Estimates for ideal, clean interfaces

With surrogate r2SCAN+rVV10, we obtain for rhombohedral Ti5Al2C3 (0001) deposited on β-TeO3 (01-12) (remark: this method failed a lab check: work of separation) a work per unit area to separate the interface into two free surfaces of 10.31 J/m².
Calculations on R-3m RbTbSe2(10-14) on I-42d AgInTe2(110) with surrogate r2SCAN+rVV10 yield a work per unit area to separate the interface into two free surfaces of 0.42 J/m².
With surrogate r2SCAN+rVV10, we obtain for CsCl-type HoHg (100) deposited on monoclinic molybdenum dioxide (10-1) a work per unit area to separate the interface into two free surfaces of 3.56 J/m².
With surrogate r2SCAN+rVV10, we obtain for P4/nmm InBi(001) on P63/mmc Co(10-10) a work per unit area to separate the interface into two free surfaces of 1.83 J/m².
With surrogate r2SCAN+rVV10, we obtain for Fm-3m Pd(100) on Pm-3n V3Sn(100) a work per unit area to separate the interface into two free surfaces of 4.44 J/m².
With surrogate r2SCAN+rVV10, we obtain for monoclinic gallium oxide (100) deposited on cubic germanium (110) a work per unit area to separate the interface into two free surfaces of 0.37 J/m².
Calculations on Cmcm ScSi(001) on Pm-3m TbMg(100) with surrogate r2SCAN+rVV10 yield a work per unit area to separate the interface into two free surfaces of 2.31 J/m².
Calculations on WC-type molybdenum phosphide (10-11) deposited on α-Cr2O3 (0001) with surrogate r2SCAN+rVV10 (remark: this method failed a lab check: work of separation) yield a work per unit area to separate the interface into two free surfaces of 2.07 J/m².
Calculations on tetragonal tantalum phosphide (103) deposited on cubic Mo3Ga (100) with surrogate r2SCAN+rVV10 yield a work per unit area to separate the interface into two free surfaces of 3.19 J/m².
Calculations on tetragonal diiron boride (001) deposited on monoclinic indium tantalate (110) with surrogate r2SCAN+rVV10 (remark: this method failed a lab check: work of separation) yield a work per unit area to separate the interface into two free surfaces of 1.81 J/m².
Calculations on hexagonal palladium silicide (0001) deposited on orthorhombic palladium tetrafluoride (110) with surrogate r2SCAN+rVV10 (remark: this method failed a lab check: work of separation) yield a work per unit area to separate the interface into two free surfaces of 3.32 J/m².
Calculations on Pnma ZrGe(001) on P213 RuSi(100) with surrogate r2SCAN+rVV10 (remark: this method failed a lab check: work of separation) yield a work per unit area to separate the interface into two free surfaces of 2.89 J/m².
With surrogate r2SCAN+rVV10, we obtain for R-3c Ni3C(01-12) on Fm-3m TbN(100) (remark: this method failed a lab check: work of separation) a work per unit area to separate the interface into two free surfaces of 2.66 J/m².
Calculations on bcc lithium (110) deposited on cubic RuGe (100) with surrogate r2SCAN+rVV10 (remark: this method failed a lab check: work of separation) yield a work per unit area to separate the interface into two free surfaces of 2.14 J/m².
Calculations on P63/mmc Nd(0001) on Pm-3m NbIr3(111) with surrogate r2SCAN+rVV10 yield a work per unit area to separate the interface into two free surfaces of 3.78 J/m².
With surrogate r2SCAN+rVV10, we obtain for fcc aluminum (111) deposited on hexagonal scandium diboride (10-11) a work per unit area to separate the interface into two free surfaces of 2.38 J/m².